According to ML-r2SCAN+rVV10, ThS3 (P21/m) has a ΔEf of -1.75 eV atom⁻¹.
According to ML-DFT-r2SCAN, orthorhombic HfTi₂S (Cmcm, orthorhombic) has a ΔEf of -0.94 eV atom⁻¹.
At the ML-DFT-r2SCAN level, tetragonal Ba₂Ni₃RhSn₄ (P4̄m2, tetragonal) shows a ΔEf of -0.44 eV atom⁻¹.
At the ML-DFT-r2SCAN level, monoclinic Sc₂GaSi (P2₁/m, monoclinic) shows a ΔEf of -0.79 eV atom⁻¹.
According to ML-DFT-r2SCAN, monoclinic Au₁₃Al₅ (C2/m, monoclinic) has a ΔEf of -0.25 eV atom⁻¹.
At the ML-DFT-r2SCAN level, monoclinic Y₂Ru₂S₂C (C2/m, monoclinic) shows a ΔEf of -1.11 eV atom⁻¹.
According to ML-DFT-r2SCAN, monoclinic Ta₁₂Fe₂Ru₇ (P2, monoclinic) has a ΔEf of -0.32 eV atom⁻¹.
At the ML-DFT-r2SCAN level, monoclinic CuZn₈Ga₂ (C2/m, monoclinic) shows a ΔEf of 0.05 eV atom⁻¹.
At the ML-DFT-HSE06 level, monoclinic Mn₃Sc₂O₆ (C2/m, monoclinic) shows a ΔEf of -2.70 eV atom⁻¹.
At the ML-DFT-r2SCAN level, rhombohedral HfMnC (R3̄m, rhombohedral) shows a ΔEf of -0.50 eV atom⁻¹.
At the ML-DFT-r2SCAN level, MgIn2SiO6 (P21/c) shows a ΔEf of -2.37 eV atom⁻¹.
According to ML-DFT-r2SCAN, orthorhombic Cu₂PdF₆ (Pnma, orthorhombic) has a ΔEf of -1.65 eV atom⁻¹.
At the ML-DFT-r2SCAN level, tetragonal CoNiZn₂ (P4/mmm, tetragonal) shows a ΔEf of -0.11 eV atom⁻¹.
At the ML-r2SCAN+rVV10 level, C8H20F4O4Te (P21) shows a ΔEf of -0.64 eV atom⁻¹.
At the ML-r2SCAN+rVV10 level, triclinic Y₉Sc₃Ag₄As₈Se₈ (P1̄, triclinic) shows a ΔEf of -1.60 eV atom⁻¹.
At the ML-DFT-r2SCAN level, orthorhombic Sr₂InGa₄Ni₂Sb (Imm2, orthorhombic) shows a ΔEf of -0.48 eV atom⁻¹.